Estimated by a model fitted to DFT

ML-predicted r2SCAN+rVV10 run on Pnma HfSi(110) on P4/mmm CoPt(001) finished: work of separation = 4.59 J/m²
ML-predicted r2SCAN+rVV10 run on MoP2 (111) [Cmc21]/V2AlC (0001) [P63/mmc] finished: work of separation = 4.54 J/m²
ML-predicted r2SCAN+rVV10 run on Pm-3m YbIn(110) on Cmcm InVO4(011) (remark: this method failed a lab check: work of separation) finished: work of separation = 2.16 J/m²
ML-predicted r2SCAN+rVV10 run on Pb (111)/YTaO4 (010) interface (remark: this method failed a lab check: a work of adhesion's change between two substrates) finished: work of separation = 0.44 J/m²
ML-predicted r2SCAN+rVV10 run on Sr2Ta2O7 (010) [Cmcm]/K2HgO2 (001) [I4/mmm] finished: work of separation = 0.65 J/m²
ML-predicted r2SCAN+rVV10 run on NiSi (001) [Pnma]/TaON (100) [P21/c] (remark: this method failed a lab check: work of separation) finished: work of separation = 1.73 J/m²
ML-predicted r2SCAN+rVV10 run on CaGe2O5 (010) [P-1]/KErS2 (0001) [R-3m] finished: work of separation = 0.4 J/m²
ML-predicted r2SCAN+rVV10 run on TaAs (103) [I41md]/Ti (10-10) [P63/mmc] finished: work of separation = 3.69 J/m²
ML-predicted r2SCAN+rVV10 run on Mg4Nb2O9 (0001) [P-3c1]/BiOF (001) [P4/nmm] finished: work of separation = 0.8 J/m²
ML-predicted r2SCAN+rVV10 run on R-3m RbDyO2(10-14) on P-3m1 MgBr2(0001) finished: work of separation = 0.31 J/m²
ML-predicted r2SCAN+rVV10 run on P63/mmc Er(10-11) on Fm-3m HfO2(111) (remark: this method failed a lab check: work of separation) finished: work of separation = 2.15 J/m²
ML-predicted r2SCAN+rVV10 run on Bi2Al4O9 (100) [Pbam]/ZnSe (110) [F-43m] finished: work of separation = 0.87 J/m²